Estimates for ideal, clean interfaces

| Formula | Method | Ideal work of separation [J/m2] |
|---|---|---|
| P63/mmc Ti2AlN(0001) on Cmcm YSi(001) | ML-r2SCAN+rVV10 | 3 |
| Au(110) [Fm-3m]/PdHg(101) [P4/mmm] | ML-r2SCAN+rVV10 | 2.14 |